# Properties predicted by machine learning for known or invented materials

Task: estimate the ML-r²SCAN+U result for CrMnBiSr₃O₈ in #38 (at 300 kelvin).
Answer: phononic thermal diffusivity 1.38 mm²/s

Task: estimate the ML-r²SCAN result for wurtz-stannite CdCu₂SiS₄ (at 300 kelvin).
Answer: phononic thermal diffusivity 2.07 mm²/s

Q: What does ML-r²SCAN+rVV10 give for SnGeSe₂ in #6 (at 300 kelvin)?
A: The phononic thermal diffusivity is 1.39 mm²/s.

Q: What does ML-r²SCAN+rVV10 give for Ba2Hf6BCl17 in I4/m (at 300 K)?
A: The phononic thermal diffusivity is 0.43 mm²/s.

Task: estimate the ML-r²SCAN result for PdTbSb in #216 (at 300 kelvin).
Answer: phononic thermal diffusivity 4.1 mm²/s

Q: What does ML-r²SCAN+U give for Na2PaUO6 in P21/c (at 300 K)?
A: The phononic thermal diffusivity is 1.23 mm²/s.

Q: What does ML-r²SCAN+U give for Mo₁₅Zn₃Mg₂Ca₅O₄₀ in #9 (at 300 kelvin)?
A: The phononic thermal diffusivity is 1.73 mm²/s.

Q: What does ML-r²SCAN give for Hg2Co3CrS8 in R-3m (at 300 K)?
A: The phononic thermal diffusivity is 3.41 mm²/s.

Task: estimate the ML-r²SCAN+U result for CoCaGe₂S₆ in #15 (at 300 kelvin).
Answer: phononic thermal diffusivity 0.90 mm²/s

Task: estimate the ML-r²SCAN result for BiRhGeS4 in Imma (at 300 K).
Answer: phononic thermal diffusivity 1.47 mm²/s

Q: What does ML-r²SCAN+rVV10 give for Ba2SrAl2As4 in C2/m (at 300 K)?
A: The phononic thermal diffusivity is 1.89 mm²/s.

Task: estimate the ML-r²SCAN result for Cu4MnSi2S7 in C2 (at 300 K).
Answer: phononic thermal diffusivity 2.22 mm²/s